Within ML-DFT (r2SCAN), the Ba₃Fe₂O₆(001) surface (I4/mmm, tetragonal) is found to have an ionization energy of 3.32 eV.
K2Np3O8(SeO3)2 (P-1) was studied in ML-r²SCAN+U, where its mean electron mass equals 9.6 m_e.
Within ML-PBEsol+U, PdGeF6 (Pm-3m) is found to have an electronic permittivity of 2.57.
Cu on Sn's site in Sr3SnO4 (Pmn21) was studied in an ML model of the study of a defect (r²SCAN, against HSE06's band edges, with one trapped carrier's self-interaction removed) (remark: further charges may be stable), where its defect's formation energy in mid-gap, under the growth that favours it equals 1.36 eV.
The (211) surface of Li3TaO4 (I4/mmm) was studied in ML-DFT (r2SCAN), where its ionization energy equals 5.90 eV.
Within ML-r²SCAN+rVV10, Li₅Mg (Amm2, orthorhombic) is found to have an energy of formation of 0.02 eV/atom.
Mg₂Ge(111) contacted by Cu(100) was studied in ML-r²SCAN+rVV10 with HSE06 band edges (remark: this method failed a lab check), where its electron barrier equals -0.03 eV.
the CdSe(101̄0)–SrSi interface was studied in ML-r²SCAN with HSE06 band edges (remark: this method failed a lab check), where its electron barrier equals -0.47 eV.
a TiO(001)/MgAl₂O₄(100) junction was studied in ML-r²SCAN+rVV10 (remark: this method failed a lab check), where its work of separation equals 2.70 J/m².
BaIr₂O₅ (Pmma, orthorhombic) was studied in ML-DFT (r2SCAN), where its energy of formation equals -1.44 eV/atom.
Within ML-r²SCAN+rVV10 with HSE06 band edges, GaP(110) contacted by Os(101̄1) (remark: this method failed a lab check) is found to have an electron barrier of 0.94 eV.
Within an ML model of a learned potential, a-S₆₆Ge₂₈Si₆ is found to have a density of 2.32 g/cm³.
1L SnSe₂/IrO₂(110) was studied in ML-r²SCAN+rVV10, where its unrelaxed work of separation equals 0.70 J/m².
Within ML-DFT (r2SCAN), Ni₁₂Ta₃Ti (P4/mmm, tetragonal) is found to have a bulk modulus of 236 GPa.
the junction between In₀.₈₁₂₅Al₀.₁₈₇₅As₀.₁₈₇₅P₀.₈₁₂₅ and AlAsP (75% P) on a (110) GaP₀.₁₈₇₅Sb₀.₈₁₂₅ substrate was studied in ML-HSE06 with spin–orbit coupling (remark: this method failed a lab check), where its electron barrier from the first layer into the second equals 0.04 eV.
Within ML-DFT (r2SCAN), As₂HfSi₂Ta (P4mm, tetragonal) is found to have a shear modulus of 101 GPa.
Within ML-hybrid DFT (HSE06), ordered Cs₀.₇₅Na₀.₂₅I (Cmmm, orthorhombic) is found to have an estimated band gap of 4.73 eV.
the AlO₃Sc(121) surface (Pnma, orthorhombic) (from the bulk band edges) was studied in ML-DFT (r2SCAN), where its ionization energy equals 7.56 eV.
the Lu₂O₄Sn(010) surface (Imm2, orthorhombic) (from the bulk band edges) was studied in ML-hybrid DFT (HSE06), where its ionization energy equals 5.19 eV.
the lithium thiogallate(110) surface (I4̄2d, tetragonal) was studied in ML-r²SCAN+rVV10, where its ionization energy equals 6.57 eV.
BiLa₈Si₅ (I4̄, tetragonal) was studied in ML-DFT (r2SCAN), where its shear modulus equals 28.5 GPa.
Within ML-DFT (r2SCAN), the Sc–Co exchange defect in Co₅GaSc₆ (Immm, orthorhombic) (charge: 0) is found to have an energy to exchange two nearby atoms of 1.98 eV.
a-Ba₀.₇P₀.₃O₀.₇N₀.₅ was studied in ML-r²SCAN+rVV10 (remark: a learned potential made the glass), where its Young's modulus equals 42.4 GPa.
Ge₂Ti₂Zr (P4̄2m, tetragonal) was studied in ML-DFT (r2SCAN), where its plasma frequency equals 2.80 eV.
LiBr(100) contacted by ZrRh₃(110) was studied in ML-r²SCAN+rVV10 with HSE06 band edges (remark: this method failed a lab check), where its electron barrier equals 2.68 eV.
Within ML-DFT (r2SCAN), the Be₂ErS₃(0001) surface (P3̄m1, trigonal) is found to have a surface energy of 0.26 J/m2.
Within ML-DFT (r2SCAN), Ge₄La₂Pd₃Rh (Pbam, orthorhombic) is found to have a plasma frequency of 3.66 eV.
CeF₈RbZn₂ (R3̄m, rhombohedral) was studied in ML-hybrid DFT (HSE06), where its estimated band gap equals 4.18 eV.
a-Si₀.₆₆Mg₀.₃₁Y₀.₀₃O₁.₁₂N₀.₃₇ was studied in ML-r²SCAN+rVV10 (remark: a learned potential made the glass), where its formation energy equals -2.50 eV/atom.
Within ML-r²SCAN+rVV10, amorphous Fe38Si25Zn21Pb16 oxide (remark: a learned potential made the glass) is found to have a formation energy of -2.21 eV/atom.
Within ML-DFT-PBEsol, Al₂HfN₃ (P3̄m1, trigonal) is found to have a phonon-limited resistivity at 300 K of 23.5 μΩ cm.
A neutral vacancy on the B sublattice in B₃GaRh₄Y₂ (P4̄m2, tetragonal) (B-rich) was studied in ML-DFT (r2SCAN), where its defect formation energy equals 1.15 eV.